Surrogate-model predictions

Task: estimate the surrogate r2SCAN+rVV10 result for tetragonal MoO2(100) deposited on NiAs(10-10).
Answer: separation work 0.9 J m-2

Q: What does surrogate r2SCAN+rVV10 give for the interface between W(110) and KCl(001) (remark: this method failed a lab check: a work of adhesion's change between two substrates)?
A: The ideal work of separation (W_sep) is 0.4 J m-2.